Crystal; Functional; Remark; Result
β-Ga1.75In0.25O3/β-Al1.25In0.5Ga0.25O3 heterojunction (substrate: β-Al1.25Ga0.75O3(001)); an ML model of a dielectric-dependent hybrid + spin-orbit coupling; this method failed a lab check; conduction band step from β-In0.25Ga1.75O3 to β-Al1.25In0.5Ga0.25O3 0.6 eV
lanthanum indate/PbTi0.25Sn0.75O3 heterojunction (substrate: SrHf0.75Ti0.25O3(001)); an ML model of a dielectric-dependent hybrid + spin-orbit coupling; this method failed a lab check; conduction band step from LaInO3 to PbSn0.75Ti0.25O3 -1.1 eV
lanthanum scandate/Bi0.5La0.5ScO3 heterojunction (substrate: LaAl0.75Ga0.25O3(001)); an ML model of a dielectric-dependent hybrid + spin-orbit coupling; this method failed a lab check; conduction band step from LaScO3 to La0.5Bi0.5ScO3 -1.5 eV
lead metagermanate/lanthanum aluminate heterojunction (substrate: KTaO3(001)); an ML model of a dielectric-dependent hybrid + spin-orbit coupling; this method failed a lab check; conduction band step from PbGeO3 to LaAlO3 3.6 eV
PbSnO3/Ba0.5Pb0.5SnO3 on SmScO3(001); an ML model of a dielectric-dependent hybrid + spin-orbit coupling; this method failed a lab check; conduction band step from PbSnO3 to Ba0.5Pb0.5SnO3 -0.4 eV
sodium niobate/lanthanum aluminate heterojunction (substrate: KTaO3(001)); an ML model of a dielectric-dependent hybrid + spin-orbit coupling; this method failed a lab check; conduction band step from NaNbO3 to LaAlO3 2.0 eV
Ba0.5Sr0.5Zr0.25Ti0.75O3/Bi0.5La0.5AlO3 heterojunction (substrate: PrGaO3(001)); an ML model of a dielectric-dependent hybrid + spin-orbit coupling; this method failed a lab check; conduction band step from Ba0.5Sr0.5Zr0.25Ti0.75O3 to La0.5Bi0.5AlO3 0.9 eV
lead metastannate/YGaO3 heterojunction (substrate: NdScO3(001)); an ML model of a dielectric-dependent hybrid + spin-orbit coupling; this method failed a lab check; conduction band step from PbSnO3 to YGaO3 1.8 eV
Ba0.5Ca0.5TiO3/Sr0.5Ca0.5TiO3 on LaGaO3(001); an ML model of a dielectric-dependent hybrid + spin-orbit coupling; this method failed a lab check; conduction band step from Ba0.5Ca0.5TiO3 to Sr0.5Ca0.5TiO3 0.2 eV
silver niobate/strontium zirconate heterojunction (substrate: SrHfO3(001)); an ML model of a dielectric-dependent hybrid + spin-orbit coupling; this method failed a lab check; conduction band step from AgNbO3 to SrZrO3 2.5 eV
potassium tantalate/sodium antimonate heterojunction (substrate: PrScO3(001)); an ML model of a dielectric-dependent hybrid + spin-orbit coupling; this method failed a lab check; conduction band step from KTaO3 to NaSbO3 -1.3 eV
β-In0.25Al0.75GaO3/β-In0.5Al1.5O3 heterojunction (substrate: β-Al0.25Ga1.75O3(010)); an ML model of a dielectric-dependent hybrid + spin-orbit coupling; this method failed a lab check; conduction band step from β-Al0.75In0.25GaO3 to β-Al1.5In0.5O3 0.3 eV
β-Ga1.5Al0.5O3/β-In0.25Al0.75GaO3 heterojunction (substrate: β-Al1.5In0.25Ga0.25O3(−201)); an ML model of a dielectric-dependent hybrid + spin-orbit coupling; this method failed a lab check; conduction band step from β-Al0.5Ga1.5O3 to β-Al0.75In0.25GaO3 0.2 eV
PbTi0.75Zr0.25O3/SrTi0.25Sn0.75O3 heterojunction (substrate: BiScO3(001)); an ML model of a dielectric-dependent hybrid + spin-orbit coupling; this method failed a lab check; conduction band step from PbZr0.25Ti0.75O3 to SrSn0.75Ti0.25O3 1.3 eV
bismuth scandate/potassium niobate heterojunction (substrate: CaHfO3(001)); an ML model of a dielectric-dependent hybrid + spin-orbit coupling; this method failed a lab check; conduction band step from BiScO3 to KNbO3 -1.3 eV
β-AlIn0.25Ga0.75O3/β-Al0.25In0.25Ga1.5O3 on β-AlGaO3(−201); an ML model of a dielectric-dependent hybrid + spin-orbit coupling; this method failed a lab check; conduction band step from β-AlIn0.25Ga0.75O3 to β-Al0.25In0.25Ga1.5O3 -0.5 eV